Values estimated by a neural network for possibly hypothetical materials.

- AgAlGeSe4 (space group I-4): ML-HSE06 electronic permittivity 6.46
- GaInSe2Te2Zn (space group P1): ML-r²SCAN and r²SCAN+rVV10 electronic permittivity 7.92